None of the values below was calculated or measured; each is a machine-learned estimate of what the named method would yield. Some random noise has been added.

Property: neutral complex binding energy; system: S occupying one Si site paired with Ca substituting for Ge at nearest-neighbour distance in SiGe, ordered as zinc blende (the real alloy is random); ML-estimated HSE06 value: about 2.90 eV.
When Cl at an interstitial site and the Cd-on-Ge substitution in adjacent positions in the germanium lattice (remark: all defects neutral) is treated with ML-estimated HSE06, the pairwise binding energy is about 0.77 eV.
In this work, the complex binding energy (sum of the two neutral formation energies minus that of the neutral pair) for Si with substitutional Be sitting right next to the B_i defect at the ML-estimated HSE06 level is about 3.5 eV.
Within ML-estimated HSE06, the pair binding energy (neutral charge states, negative if unbound) for a vacancy left by a missing Ge atom and Pt occupying one Si site side by side in SiGe, ordered as zinc blende (the real alloy is random) comes to 2.3 eV.
For reference, the ML-estimated HSE06 binding energy (separated minus paired, all defects neutral) for Mo occupying one Si site as a nearest neighbour of a single Na interstitial in silicon is about 1.7 eV.
The short answer is that the ML-estimated HSE06 neutral binding energy (referenced to the two isolated neutral defects, positive if pairing is favoured) for the nearest-neighbour pair of interstitial O and one Sn atom in place of a host Si atom in Si (Fd-3m) is about -0.2 eV.
The ML-estimated HSE06 prediction for the binding energy (drop in energy from two distant neutral defects to one neutral pair) of a single Be atom replacing Ge adjacent to the Ag interstitial in SiGe is 1.9 eV.
As for interstitial Sc attached to the vacancy-centred N4V cluster in Si (Fd-3m), the trapping energy (energy released when the neutral cluster binds one more neutral interstitial) with ML-estimated HSE06 comes out at 1.74 eV.
Estimated binding energy (energy released when two neutral defects form a neutral pair) for the 1NN complex of a single F atom replacing Ge with an extra Fe atom between lattice sites in SiGe, ordered as zinc blende (the real alloy is random) (ML-estimated HSE06): 2.3 eV.
Within ML-estimated HSE06, the pair binding strength (energy by which the neutral pair lies below its separate neutral constituents) for a complex of Be on the Ge sublattice and an interstitial vanadium atom at nearest-neighbour separation in SiGe, ordered as zinc blende (the real alloy is random) comes to 1.90 eV.
The ML-estimated HSE06 number for the pairing energy (isolated neutral defects minus neutral pair, positive if bound) of the 1NN complex of F on the Ge sublattice with S at a site normally held by Ge in SiGe, ordered as zinc blende (the real alloy is random) is 1.88 eV.
In this work, the defect-pair binding energy for Sn substituting for Si and Nb on the Si sublattice on neighbouring sites in silicon (remark: all defects neutral) at the ML-estimated HSE06 level is 1.0 eV.
For the pairing energy (isolated neutral defects minus neutral pair, positive if bound) for the nearest-neighbour pair of a substitutional La atom and interstitial F in germanium, the ML-estimated HSE06 value is about 1.4 eV.
Property: total cluster binding energy; system: a vacancy decorated with three Bi and one Al on adjacent substitutional sites in silicon (remark: all defects neutral); ML-estimated HSE06 value: 6.7 eV.
With exchange and correlation described by ML-estimated HSE06, the total complex binding energy (summed formation energies of the neutral constituents minus that of the neutral cluster) for the AlSb3V cluster in germanium is 5.5 eV.
Modelling a single vacancy with S occupying one Ge site as its nearest neighbour in Ge (Fd-3m) with ML-estimated HSE06, one finds that the defect binding energy (pair and separate parts all uncharged, positive means bound) is about 2.27 eV.
